Values estimated by a neural network (not first-principles results)

K on Ba's site in BaSrZn2O2Se2 (P3m1) was studied in ML-r²SCAN with HSE06 band edges (remark: further charges may be stable), where its (0/1-) CTL above the VBM equals 0.43 eV.

Within ML-HSE06 hybrid DFT, silicon on the aluminum site in CuAl3P2Se2 (P-4m2) (remark: further charges may be stable) is found to have a (0/1-) CTL above the VBM of 1.86 eV.

Rhodium on the cesium site in Cs2SnP2 (Ibam) was studied in ML-r²SCAN with HSE06 band edges (remark: further charges may be stable), where its (0/1-) CTL above the VBM equals 1.19 eV.

Cobalt on the tantalum site in lanthanum tantalate (P2_1/c) was studied in ML-r²SCAN with HSE06 band edges (remark: further charges may be stable), where its (0/1-) CTL above the VBM equals 1.29 eV.

Within ML-DD-RSH-CAM, the hydrogen interstitial in hexagonal beta-copper(I) thiocyanate (remark: further charges may be stable) is found to have a (0/1-) CTL above the VBM of 2.11 eV.

The fluorine self-interstitial in FrMgF3 (Pm-3m) was studied in ML-DD-RSH-CAM (remark: further charges may be stable), where its (0/1-) CTL above the VBM equals 5.00 eV.

Within ML-r²SCAN with HSE06 band edges, hafnium on the niobium site in ZnZrNb2O8 (P2) (remark: further charges may be stable) is found to have a (0/1-) CTL above the VBM of 0.94 eV.

Within ML-r²SCAN with HSE06 band edges, phosphorus on the silicon site in bismuth metasilicate (Cmc2_1) (remark: further charges may be stable) is found to have a (0/1-) CTL above the VBM of 3.82 eV.

Aluminum on the germanium site in cadmium germanium phosphide (I-42d) was studied in ML-HSE06 hybrid DFT (remark: further charges may be stable), where its (0/1-) CTL above the VBM equals 0.02 eV.

Gallium on the germanium site in silver metagermanate (P2_12_12_1) was studied in ML-r²SCAN with HSE06 band edges (remark: further charges may be stable), where its (0/1-) CTL above the VBM equals 0.50 eV.

Within ML-DD-RSH-CAM, carbon on the oxygen site in zinc diselenite (Pbcn) (remark: further charges may be stable) is found to have a (0/1-) CTL above the VBM of 3.40 eV.

Within ML-r²SCAN with HSE06 band edges, Be on Al's site in AgAlSeS (Cc) (remark: further charges may be stable) is found to have a (0/1-) CTL above the VBM of 0.42 eV.

A chlorine vacancy in europium hydride chloride (P4/nmm) was studied in ML-HSE06 hybrid DFT (remark: further charges may be stable), where its (0/1-) CTL above the VBM equals 2.50 eV.

A silver vacancy in chalcopyrite silver gallium telluride was studied in ML-r²SCAN+rVV10 with HSE06 band edges (remark: further charges may be stable), where its (0/1-) CTL above the VBM equals 0.03 eV.

Within ML-r²SCAN with HSE06 band edges, the oxygen self-interstitial in InCrTeO6 (P-31c) (remark: further charges may be stable) is found to have a (0/1-) CTL above the VBM of 2.60 eV.

Within ML-HSE06 hybrid DFT, the hydrogen interstitial in BaBiSbO6 (P-31c) (remark: further charges may be stable) is found to have a (0/1-) CTL above the VBM of 2.91 eV.

The fluorine self-interstitial in calcium nitride fluoride (Fd-3m) was studied in ML-r²SCAN with HSE06 band edges (remark: further charges may be stable), where its (0/1-) CTL above the VBM equals 0.73 eV.

Nitrogen on the sulfur site in ruthenium disulfide (Pa-3) was studied in ML-HSE06 hybrid DFT (remark: further charges may be stable), where its (0/1-) CTL above the VBM equals 0.85 eV.

Within ML-HSE06 hybrid DFT, europium on the gallium site in gallium nitride (P6_3mc) (remark: further charges may be stable) is found to have a (0/1-) CTL above the VBM of 2.87 eV.

Magnesium on the yttrium site in CaYCuTeSe2 (Cmcm) was studied in ML-r²SCAN+rVV10 with HSE06 band edges (remark: further charges may be stable), where its (0/1-) CTL above the VBM equals 0.03 eV.

Within ML-HSE06 hybrid DFT, phosphorus on the tellurium site in Y6TeO12 (R-3) (remark: further charges may be stable) is found to have a (0/1-) CTL above the VBM of 1.07 eV.

Nickel on the yttrium site in yttrium phosphate (I4_1/amd) was studied in ML-r²SCAN with HSE06 band edges (remark: further charges may be stable), where its (0/1-) CTL above the VBM equals 1.42 eV.

Antisite boron on the polonium sublattice in B16PoSe15 (Cm) was studied in ML-r²SCAN with HSE06 band edges (remark: further charges may be stable), where its (0/1-) CTL above the VBM equals 0.65 eV.

Gallium on the arsenic site in Ta4VO5(AsO4)5 (P4/n) was studied in ML-DD-RSH-CAM (remark: further charges may be stable), where its (0/1-) CTL above the VBM equals 2.31 eV.

Within ML-DD-RSH-CAM, a selenium vacancy in magnesium selenide (P6_3mc) (remark: further charges may be stable) is found to have a (0/1-) CTL above the VBM of 4.45 eV.

Within ML-r²SCAN with HSE06 band edges, the aluminum self-interstitial in aluminum nitride (P4_2/mnm) (remark: further charges may be stable) is found to have a (0/1-) CTL above the VBM of 4.92 eV.

Within ML-r²SCAN with HSE06 band edges, nitrogen on the selenium site in LaCuSe2 (P2_1/c) (remark: further charges may be stable) is found to have a (0/1-) CTL above the VBM of 0.00 eV.

Within ML-DD-RSH-CAM, zinc on the magnesium site in Sr2MgBiSb (Cmc2_1) (remark: further charges may be stable) is found to have a (0/1-) CTL above the VBM of 1.31 eV.

Se on As's site in MgAs4 (P41212) was studied in ML-HSE06 hybrid DFT (remark: further charges may be stable), where its (0/1-) CTL above the VBM equals 1.37 eV.

P on Ge's site in ZnGeP2 (I-42d) was studied in ML-r²SCAN+rVV10 with HSE06 band edges (remark: further charges may be stable), where its (0/1-) CTL above the VBM equals 1.73 eV.

Within ML-HSE06 hybrid DFT, Mg on Lu's site in LuTaO4 (C2/c) (remark: further charges may be stable) is found to have a (0/1-) CTL above the VBM of 0.58 eV.